Surrogate-model predictions

formula; theory; remark; work of interfacial separation [J/m^2]
Pm-3m HfRu(110) on top of F-43m GaP(110); estimated r2SCAN+rVV10; this method failed a lab check: work of separation; 2.77
P63/mmc NiAs(10-10) on R-3 ZnTiO3(10-14); estimated r2SCAN+rVV10; this method failed a lab check: work of separation; 0.53
P63/mmc Ru(10-11) on top of P21/c TaON(100); estimated r2SCAN+rVV10; this method failed a lab check: work of separation; 2.03
Fm-3m LaTe(100) on top of Pnma NiSi(001); estimated r2SCAN+rVV10; -; 1.7
Pnma SrRuO3(010) on top of P4/nmm AgLaOS(001); estimated r2SCAN+rVV10; this method failed a lab check: work of separation; 1.89
Pm-3m LaPb3(110) on top of P21/m Nb2Se3(10-1); estimated r2SCAN+rVV10; -; 1.02
P4/mbm Hf3Si2(110) on F-43m BeSe(110); estimated r2SCAN+rVV10; this method failed a lab check: work of separation; 2.07
Pnma TiB(001) on F-43m GaN(100); estimated r2SCAN+rVV10; this method failed a lab check: work of separation; 5.16